Properties predicted by machine learning for possibly hypothetical materials

[ML-r2SCAN with HSE06 band edges] PdGa5 on SiGe(001) (remark: this method failed a lab check): electron barrier = 0.80 eV